Surrogate-model predictions for known or invented materials.

| compound | space group | case | functional | remark | result |
|---|---|---|---|---|---|
| SrMg2Ni | Cmcm | (100) surface | ML-RPBE | - | adsorption energy of OH calculated with the RPBE functional -1.82 eV |
| ScB3 (100) surface | C2/m, #12 | - | an ML model of the study of adsorption in HSE06 (starting from r2SCAN+rVV10's structures) | - | ΔE_S* (HSE06) -2.81 eV |
| Cu2B2Se3La | Pmn21 | (010) surface | ML-r2SCAN | - | ionization potential (IP) 4.85 eV |
| HfPd3Pt4 | Immm, #71 | - | ML-r2SCAN | - | Drude plasma frequency 4.10 eV |
| Pnma PdGe (011) covered by R-3m Bi (01-12) | - | - | ML-r2SCAN+rVV10 | this method failed a lab check | work per unit area to separate the interface into two free surfaces 1.09 J/m2 |
| LaGaxSc1−xO3 (x = 0.25)/PbSnO3, (001) orientation, at the in-plane lattice constant of PrScO3 | - | - | an ML model of a dielectric-dependent hybrid + SOC | this method failed a lab check | electron barrier from LaGa0.25Sc0.75O3 into PbSnO3 -2.73 eV |
| Pm-3m TbZn (110) covered by I41md NbAs (001), lattice match 3 | - | - | ML-r2SCAN+rVV10 | this method failed a lab check | work per unit area to separate the interface into two free surfaces 3.39 J/m2 |
| Sn9As4Se4O14 | R3m, #160 | H_i | an ML model of the study of a defect (r2SCAN, against HSE06's band edges) | further charges may be stable | defect formation energy at mid-gap under the most favorable growth conditions 0.88 eV |
| BaHg2PaO8 | P-1, #2 | - | ML-r2SCAN+U | - | estimated band gap E_g 0.54 eV |
| P-31m CdAs2O6 (10-11) deposited on P3121 Te (10-10), lattice match 2 | - | - | ML-r2SCAN+rVV10 with HSE06 band edges | - | hole barrier from CdAs2O6 into Te -3.77 eV |
| GeV3 (101) surface | I-42d, #122 | - | ML-r2SCAN | - | surface formation energy 2.33 J/m2 |
| Fm-3m HfN (100) covered by P21/c BaO2H2 (10-1) | - | - | ML-r2SCAN+rVV10 | this method failed a lab check | work per unit area to separate the interface into two free surfaces 1.29 J/m2 |
| monolayer SnS on NiTe2 | - | - | ML-r2SCAN+rVV10 | - | rigid work of separation 0.40 J/m2 |
| Ba2Ir3Rh3O2 | Cm, #8 | - | ML-r2SCAN | - | resistivity ρ at 300 K 44.5 μΩ cm |
| crystalline ZrC on amorphous SiO2 | - | - | ML-r2SCAN | a learned potential made the glass; this method failed a lab check | effective work function (EWF) 4.08 eV |
| Th4CoNi3B4N4 | Pm, #6 | - | ML-r2SCAN+rVV10 | - | E_form -1.15 eV/atom |
| C15H15NO4S | P-1 | - | ML-r2SCAN+rVV10 | - | modulus of rigidity 5.5 GPa |
| Zn2VN3 | Cmc21, #36 | H_i | ML-HSE06 | further charges may be stable | transition level ε(0/1+) measured from the VBM 2.08 eV |
| In0.875Ga0.125As0.8125Sb0.1875/InAs, (001) orientation, at the in-plane lattice constant of GaAs | - | - | ML-HSE06 + SOC | this method failed a lab check | hole barrier from In0.875Ga0.125As0.8125Sb0.1875 into InAs 0.25 eV |
| R-3m RbLaSe2 (10-14) covered by Fm-3m Al (100) | - | - | ML-r2SCAN+rVV10 | this method failed a lab check | work per unit area to separate the interface into two free surfaces 0.59 J/m2 |
| amorphous Zn72In19Si9 oxide | - | - | ML-r2SCAN | a learned potential made the glass | total dielectric constant (electronic + ionic) 12.5 |
| molybdenum disilicide-structured WSi2 (110)–Pt3Sn (111) interface | - | - | ML-r2SCAN+rVV10 | this method failed a lab check | reversible work per unit area to separate the interface into two free surfaces 3.58 J/m2 |
| Ba3Y2Cr4Te12 | Fddd, #70 | - | ML-r2SCAN | - | hole eff. mass 0.67 mₑ |
| 1L-HfS2/As (01-12) | - | - | ML-r2SCAN+rVV10 | - | rigid work of separation 0.34 J/m2 |
| MgMnScO4 | P31m | - | ML-r2SCAN+U | - | estimated band gap E_g 1.12 eV |
| SrMg3SiN4 | I41/a | Eu on Sr's site | ML-r2SCAN with HSE06 band edges | further charges may be stable | transition level ε(1-/0) measured from the VBM 3.71 eV |
| Sn3P2Ge3O12 | P1, #1 | - | ML-r2SCAN, averaged at 300 K, over all directions | - | mean hole effective mass m_h* 2.46 mₑ |
| MgCO3 | R-3c | Tm on Mg's site, in the growth that favours it most | ML-r2SCAN with HSE06 band edges | further charges may be stable | defect formation energy at mid-gap 0.90 eV |
| Re in Cu at 450 K | - | - | ML-r2SCAN | - | ΔG_seg (bulk → GB) -0.27 eV |
| Sr2TiCu2C3O12 | Cmc21 | (100) surface, from the bulk band edges | ML-HSE06 | - | ionization potential (IP) 7.18 eV |
| V6Fe10Si5C3O2 | I4/mcm | (312) surface | an ML model of the study of adsorption in HSE06 (starting from r2SCAN's structures) | - | ΔE_H* (HSE06) -0.89 eV |
| MnIn5 (010) surface | Amm2, #38 | - | ML-r2SCAN | - | WF 4.05 eV |